ML-PBEsol predicts that tetragonal NiCu8 (space group I4/mmm) has an intrinsic resistivity at 300 K of 2.34 μΩ-cm. ML-PBEsol with spin–orbit coupling gives tetragonal LuZnAs2 (space group P4/nmm) an intrinsic resistivity at 300 K of 25.9 μΩ-cm.